{"formula": "interface of PbSn0.75Hf0.25O3 with LaIn0.75Al0.25O3 (substrate: SrSn0.5Ti0.5O3(001))", "xc": "an ML model of a dielectric-dependent hybrid + SOC", "remark": "this method failed a lab check", "hole barrier from the first layer into the second [eV]": 0.42}
{"formula": "Fm-3m TiN(100) on Cmcm ZrSi2(001)", "xc": "ML-r2SCAN+rVV10", "remark": "this method failed a lab check", "work of separation [J/m²]": 1.40}
{"formula": "LaScO3", "sg": "Pnma", "xc": "ML-DFT-r2SCAN", "mean lattice thermal conductivity with one isotope of each element at 300 K by the Boltzmann equation in r2SCAN [W/(m K)]": 5.1}
{"formula": "amorphous Si58Au42 oxynitride with 23% N", "xc": "an ML model of a learned potential", "density [g/cm³]": 3.99}